Approximate values from a learned model for known or invented materials (not simulated directly)

MgY2Te4 in Imma, #74, Y and Te on each other's sites, charge: 0 by ML-DFT (r2SCAN) → defect formation energy E_form of a closely spaced antisite pair 6.69 eV
Co7PtSi16 in Fm-3m, Co and Pt on each other's sites, charge: 0 by ML-DFT (r2SCAN) → defect formation energy E_form of a closely spaced antisite pair -0.12 eV
PtSb2 in P-3m1, #164, Pt and Sb on each other's sites, charge: 0 by ML-r2SCAN+rVV10 → defect formation energy E_form of a closely spaced antisite pair 2.80 eV
HfAl2Se5 in Cmcm, #63, Al and Hf on each other's sites, charge: 0 by ML-r2SCAN+rVV10 → defect formation energy E_form of a closely spaced antisite pair 1.07 eV
Ga2ZnSeS3 in P1, #1, Se and Zn on each other's sites, charge: 0 by ML-DFT (r2SCAN) → defect formation energy E_form of a closely spaced antisite pair 4.08 eV
VAuO4 in C2/c, #15, Au and V on each other's sites, charge: 0 by ML-r2SCAN+U → defect formation energy E_form of a closely spaced antisite pair 2.94 eV
Mg2ScMn2Si6Ge3Ir in P4/mmm, Ir and Ge on each other's sites, charge: 0 by ML-DFT (r2SCAN) → defect formation energy E_form of a closely spaced antisite pair 1.65 eV
RbSbSe2 in P-1, #2, Rb and Sb on each other's sites, charge: 0 by ML-r2SCAN+rVV10 → defect formation energy E_form of a closely spaced antisite pair 0.86 eV
Sr4CuO5 in R-3m, Cu and Sr on each other's sites, charge: 0 by ML-DFT (r2SCAN) → defect formation energy E_form of a closely spaced antisite pair 1.79 eV
AlCr in Pm-3m, #221, Al and Cr on each other's sites, charge: 0 by ML-DFT (r2SCAN) → defect formation energy E_form of a closely spaced antisite pair 0.73 eV
Sn6Ir4Dy in I-42m, #121, Dy and Sn on each other's sites, charge: 0 by ML-DFT (r2SCAN) → defect formation energy E_form of a closely spaced antisite pair 1.61 eV
MgNi2Ge in P63/mmc, Ge and Mg on each other's sites, charge: 0 by ML-DFT (r2SCAN) → defect formation energy E_form of a closely spaced antisite pair 1.33 eV